Machine-learning estimates, not calculations

Task: estimate the ML-estimated r2SCAN+rVV10 result for MAX-phase Ti2AlN(0001) deposited on cubic cobalt(II) oxide (100) (remark: this method failed a lab check: work of separation).
Answer: work of separation W_sep 1.86 J m-2

Q: What does ML-estimated r2SCAN+rVV10 give for zirconium(0001) on top of tantalum disilicide (11−21) (C40 structure) (remark: this method has passed no lab check, and failed one on pairs that react)?
A: The work of separation W_sep is 4.11 J m-2.

Task: estimate the ML-estimated r2SCAN+rVV10 result for tetragonal titanium trialuminide (101) deposited on cubic K2Pt(111) (remark: this method failed a lab check: work of separation).
Answer: work of separation W_sep 1.89 J m-2

Q: What does ML-estimated r2SCAN+rVV10 give for orthorhombic iridium monosilicide (011) deposited on fcc rhodium(111)?
A: The work of separation W_sep is 3.93 J m-2.

Task: estimate the ML-estimated r2SCAN+rVV10 result for orthorhombic YGe3(010) deposited on orthorhombic iron diphosphide (010) (remark: this method failed a lab check: work of separation).
Answer: work of separation W_sep 2.19 J m-2

Q: What does ML-estimated r2SCAN+rVV10 give for rhombohedral nickel(II) sulfide (02-21) deposited on cubic V3Sb(100)?
A: The work of separation W_sep is 3.39 J m-2.

Q: What does ML-estimated r2SCAN+rVV10 give for hexagonal magnesium diboride (10-11) deposited on tetragonal Mo3B2(110)?
A: The work of separation W_sep is 5.01 J m-2.

Task: estimate the ML-estimated r2SCAN+rVV10 result for P63/mmc Ru(10-11) on Cmcm YSi(010).
Answer: work of separation W_sep 3.15 J m-2

Q: What does ML-estimated r2SCAN+rVV10 give for Fm-3m PrH2(110) on Pbam Ru5Si3(110)?
A: The work of separation W_sep is 3.04 J m-2.

Task: estimate the ML-estimated r2SCAN+rVV10 result for body-centered tetragonal indium(001) deposited on cubic copper(I) chloride (100) (remark: this method failed a lab check: work of separation).
Answer: work of separation W_sep 0.81 J m-2

Task: estimate the ML-estimated r2SCAN+rVV10 result for CsCl-type NdZn(111) deposited on fcc gold(111).
Answer: work of separation W_sep 2.92 J m-2

Q: What does ML-estimated r2SCAN+rVV10 give for Zn(0001) on Nb2C(01−11) (anti-CdI2 structure) (remark: this method has passed no lab check, and failed one on pairs that react)?
A: The work of separation W_sep is 2.62 J m-2.

Q: What does ML-estimated r2SCAN+rVV10 give for orthorhombic titanium monosilicide (001) deposited on trigonal Ag2BaS2(0001) (remark: this method failed a lab check: work of separation)?
A: The work of separation W_sep is 1.59 J m-2.

Q: What does ML-estimated r2SCAN+rVV10 give for Pm-3m HoRh(111) on Pnma PdGe(101)?
A: The work of separation W_sep is 3.12 J m-2.

Q: What does ML-estimated r2SCAN+rVV10 give for hexagonal zinc(10-10) deposited on CdSb-type zinc monoarsenide (100) (remark: this method failed a lab check: work of separation)?
A: The work of separation W_sep is 0.83 J m-2.

Q: What does ML-estimated r2SCAN+rVV10 give for cubic ErAuSn(110) deposited on δ-UO3(110)?
A: The work of separation W_sep is 1.94 J m-2.

Task: estimate the ML-estimated r2SCAN+rVV10 result for Fd-3m HfW2(111) on Fm-3m Ag(111).
Answer: work of separation W_sep 3.19 J m-2

Q: What does ML-estimated r2SCAN+rVV10 give for Ama2 Sr2SnS4(100) on P2/c ScTaO4(110)?
A: The work of separation W_sep is 0.84 J m-2.

Q: What does ML-estimated r2SCAN+rVV10 give for orthorhombic Ti3B4(001) deposited on hexagonal aluminum nitride (10-10) (remark: this method failed a lab check: work of separation)?
A: The work of separation W_sep is 2.45 J m-2.

Q: What does ML-estimated r2SCAN+rVV10 give for bcc sodium(100) deposited on tetragonal barium titanate (110) (remark: this method failed a lab check: work of separation)?
A: The work of separation W_sep is 0.76 J m-2.

Task: estimate the ML-estimated r2SCAN+rVV10 result for Au(001) on LaPO4(010) (monazite structure) (remark: this method failed a lab check: a work of adhesion's change between two substrates).
Answer: work of separation W_sep 0.55 J m-2

Q: What does ML-estimated r2SCAN+rVV10 give for strontium(001) on top of Si-terminated lanthanum oxyorthosilicate (010) (X1 oxyorthosilicate structure) (remark: this method failed a lab check: a work of adhesion's change between two substrates)?
A: The work of separation W_sep is 0.8 J m-2.

Task: estimate the ML-estimated r2SCAN+rVV10 result for orthorhombic zirconium monosilicide (010) deposited on tetragonal tantalum dioxide (100).
Answer: work of separation W_sep 1.45 J m-2

Task: estimate the ML-estimated r2SCAN+rVV10 result for orthorhombic rhodium(III) sulfide (010) deposited on cubic cesium bromide (110).
Answer: work of separation W_sep 0.4 J m-2